Within ML-r2SCAN, a RuGa contact to Si(111), with Pt segregation is found to have an interface energy of -0.39 J/m².